Estimated by a model fitted to DFT

| compound | space group | system | method | remark | result |
|---|---|---|---|---|---|
| monoclinic ZrO2 | - | nearest-neighbour configuration of In occupying one Zr site and H at an interstitial site | estimated HSE06 | - | pair binding energy at total charge +1 0.25 eV |
| hexagonal GaN | - | N vacancy in the first coordination shell of one Lu atom in place of a host Ga atom | surrogate HSE06 | - | binding energy when E_F lies at the conduction band's bottom 0.88 eV |
| diamond cubic Si | - | interstitial H atom in the first coordination shell of a single Li interstitial | estimated HSE06 | shallow levels aren't counted | (+2/0) level measured from the valence band maximum 0.09 eV |
| wurtzite ZnO | - | Ti(i) with charge +4 | ML-predicted r2SCAN | - | migration barrier 1.47 eV |
| AlAs | - | interstitially diffusing Zn [+2], zinc-blende | ML-predicted HSE06 | - | long-range migration barrier 0.52 eV |
| monoclinic HfO2 | - | hafnium atom occupying an oxygen site next to interstitial iron | surrogate HSE06 | shallow levels aren't counted | transition level above valence band (+7/+6) 1.76 eV |
| ZnTe | F-43m | Fe migration by the interstitial mechanism, zinc-blende, charge 0 | surrogate r2SCAN | - | migration barrier 0.51 eV |
| bulk 2H-WSe2 | - | extra Cl atom between lattice sites directly beside Cu on the W sublattice | estimated HSE06 | - | binding energy of the -1 complex 1.57 eV |
| diamond (carbon) | - | substitutional vanadium dopant neighboring a substitutional nitrogen dopant | estimated hybrid DFT (HSE06) | shallow levels aren't counted | transition level above valence band (-1/-2) 5.19 eV |
| zinc-blende CdTe | F-43m | complex of fluorine replacing a tellurium atom and a tungsten atom occupying a cadmium site | estimated HSE06 | - | binding energy for F_Te(+1) + W_Cd(0) + e⁻ → F_Te–W_Cd(0) 0.66 eV |
| quartz-type GeO2 | - | lanthanum replacing a germanium atom next to the oxygen vacancy | ML-HSE06 | - | binding energy evaluated at the conduction band's bottom 0.6 eV |
| hexagonal La2O3 | P-3m1 | complex of Ge in place of one La atom and Mg on the La site | surrogate HSE06 | shallow levels aren't counted | -2/-4 charge-state transition energy above the VBM 4.57 eV |
| SiC | - | Mg_C + V_C complex in charge state -2, 4H | ML-r2SCAN | - | migration energy 4.23 eV |
| BAs | - | I interstitial in charge state +3, zinc-blende | ML-predicted r2SCAN | - | hopping barrier for long-range diffusion 2.48 eV |
| zinc-blende ZnS | - | substitutional B on the Zn site adjacent to a single Mg atom replacing Zn | ML-HSE06 | - | complex binding energy with E_F at the valence band's top 0.13 eV |
| bixbyite Y2O3 | - | first-neighbour pair formed by a vacancy left by a missing O atom and substitutional Cl on the O site | estimated HSE06 | - | defect-pair binding energy for Cl_O(+1) + v_O(+1) → Cl_O–v_O(+2) 0.02 eV |